Machine-learning estimates, not calculations

| Formula | Theory | Remark | Ideal work of separation [J/m²] |
|---|---|---|---|
| Ti-ended Ti3AlC2(0001)/La(001) interface | ML-r2SCAN+rVV10 | this method has passed no lab check, and failed one on pairs that react | 2.44 |
| P42/nmc Nb4O5(201) on P63/mmc Hf3Al3C5(0001) | ML-r2SCAN+rVV10 | - | 3.26 |
| Ca(110)/In(110) stack | ML-r2SCAN+rVV10 | - | 1.8 |
| CsHgF3(100)/KZnF3(100) stack | ML-r2SCAN+rVV10 | - | 0.75 |
| Cmcm ZrSi2(021) on Fd-3m LiZn(111) | ML-r2SCAN+rVV10 | - | 1.67 |
| NbSi2(11−21)/Cd(0001) interface | ML-r2SCAN+rVV10 | this method has passed no lab check, and failed one on pairs that react | 1.77 |
| NiMnSb(100)/InSb(100) stack | ML-r2SCAN+rVV10 | this method failed a lab check: work of separation | 1.9 |
| CoSi2(111)/cubic ZnS(111)A stack | ML-r2SCAN+rVV10 | this method failed a lab check: work of separation | 1.1 |